# Approximate values from a learned model for real and hypothetical materials (not calculations)

At the ML-HSE06 level, the (001) surface of La2OCl3 (C2/m) (from the bulk band edges) shows a valence band maximum below the vacuum level of 4.2 eV.